Rough figures, taken from calculations and perturbed at random

compound  space group  case  method  remark  result
bixbyite In2O3  -  vacancy-assisted Zn on In sites (with V_In) in charge state -4  approximate HSE06  The guest and the vacancy have formal charges of one sign, so they may repel, and be kept together only by the definition  migration enthalpy (in all three dimensions) 1.98 eV
MgO  Fm-3m  La migration by the interstitial mechanism, rock-salt, charge +3  approximate r2SCAN  In r2SCAN a form with the displaced host atom further from the guest, or the host further rearranged, lies up to 0.9 eV below the lowest compact form; The r2SCAN search in 128 sites also met a path whose top is at only about 2.7 eV  migration energy (in all three dimensions) 5.05 eV
hcp Ru  -  substitutional Pd on the Ru sublattice diffusing with a Ru vacancy  approximate r2SCAN  -  long-range migration barrier (in all three dimensions) 2.41 eV
SnO  -  mobile interstitial F [-1], tetragonal  approximate r2SCAN  -  migration barrier (within the (0 0 1) plane) 0.13 eV
Cu2O  -  diffusing Ni interstitials carrying total charge 0, cuprite  approximate HSE06  At the highest saddle the closed shell isn't the lowest electronic state  rate-limiting migration barrier (in all three dimensions) 0.97 eV
Y2O3  Ia-3  -2 state of vacancy-assisted C on O sites (with V_O), bixbyite  approximate r2SCAN  At the highest saddle the closed shell isn't the lowest electronic state  migration enthalpy (in all three dimensions) 2.48 eV
Sc2O3  Ia-3  interstitial As diffusion, bixbyite, charge -1  approximate r2SCAN  -  migration energy (in all three dimensions) 1.43 eV
YF3  Pnma  Ni migration by the interstitial mechanism, orthorhombic, charge +2, unpaired electrons: 2  approximate HSE06  -  kinetic barrier to long-range diffusion (along [0 1 0]) 2.11 eV
β-Si3N4  -  C atom at an interstitial site in the -2 charge state  approximate HSE06  -  kinetic barrier to long-range diffusion (along [0 0 1]) 1.71 eV
ZnSe  F-43m  Ti hopping via vacancies, zinc-blende, on Zn's site, paired with a vacancy of Zn, charge 0  approximate r2SCAN  -  activation energy for migration (in all three dimensions) 1.22 eV
BN  -  interstitial Ni in the 0 charge state, hexagonal  approximate HSE06  -  diffusion barrier (within the (0 0 1) plane) 0.04 eV
LiTaO3  -  diffusing As interstitials in charge state +3, rhombohedral  approximate r2SCAN  -  migration barrier (in all three dimensions) 3.29 eV
zinc-blende GaAs  -  B on interstitial sites in the +1 charge state  approximate r2SCAN  -  migration energy (in all three dimensions) 0.85 eV
Ge  Fd-3m  He migration by the interstitial mechanism, diamond-cubic, charge 0  approximate r2SCAN  -  rate-limiting migration barrier (in all three dimensions) 0.81 eV
fcc Pt  -  substitutional Si on the Pt sublattice diffusing with a Pt vacancy  approximate r2SCAN  The final single points moved r2SCAN's barrier by -0.10 eV, so it depends on the k-points, or on which electronic state a run finds  rate-limiting migration barrier (in all three dimensions) 0.03 eV
hcp Co  -  Ru on Co moving with a neighbouring V_Co  approximate r2SCAN  -  hopping barrier for long-range diffusion (in all three dimensions) 0.81 eV
SiC  F-43m  interstitial Ga diffusion, 3C, charge +3  approximate HSE06  -  migration barrier (in all three dimensions) 2.61 eV
silicon  -  vacancy-assisted O on Si sites (with V_Si) carrying total charge 0, unpaired electrons: 2  approximate r2SCAN  If the spin changes on the way, to 0 unpaired electrons, the barrier in r2SCAN could be as low as 1.97 eV; If the spin changes on the way, to 0 unpaired electrons, the barrier in HSE06 could be as low as 2.16 eV; In r2SCAN, in the smaller cell, this record's own spin lies at only 1.89 eV at the highest saddle of the path with 0 unpaired electrons  kinetic barrier to long-range diffusion (in all three dimensions) 1.86 eV
TiO2  I41/amd  Y_Ti-V_Ti pair, q = -5, anatase  approximate r2SCAN  The guest and the vacancy have formal charges of one sign, so they may repel, and be kept together only by the definition  migration energy (along [0 1 0]) 2.1 eV
fcc Rh  Fm-3m, cubic  vacancy-mediated vanadium diffusion on the Rh sublattice  approximate r²SCAN  -  barrier to long-range migration in three dimensions 1.76 eV
AlAs  -  Co interstitial carrying total charge +1, zinc-blende, unpaired electrons: 2  approximate HSE06  -  migration barrier (in all three dimensions) 0.71 eV
CaF2  -  -1 state of Sb on interstitial sites, fluorite-type  approximate r2SCAN  The lowest form's or the saddle's largest moves, in the smaller cell and then in HSE06, add up to over 0.8 Å, so HSE06's value is less sure  activation energy for migration (in all three dimensions) 0.05 eV
AlN  P63mc  Ni migration by the interstitial mechanism, wurtzite, charge 0  approximate r2SCAN  -  long-range migration barrier (within the (0 0 1) plane) 0.8 eV
SiGe  -  diffusing He interstitials with charge 0, ordered zinc-blende  approximate r2SCAN  -  hopping barrier for long-range diffusion (in all three dimensions) 1.19 eV